Estimates from a network trained on simulations for materials that may not exist (not first-principles results).

Compound; Method; Remark; Result
NaSbO3/SrHfO3 heterojunction on Ba0.5Pb0.5TiO3(001); an ML model of a dielectric-dependent hybrid with spin–orbit coupling; this method failed a lab check; conduction-band edge of SrHfO3 above that of NaSbO3 3.64 eV
Sr0.5Pb0.5Hf0.5Ge0.5O3/KxAg1−xNbO3 (x = 0.5) heterojunction on SrTiO3(001); an ML model of a dielectric-dependent hybrid with spin–orbit coupling; this method failed a lab check; conduction-band edge of K0.5Ag0.5NbO3 above that of Sr0.5Pb0.5Hf0.5Ge0.5O3 -2.07 eV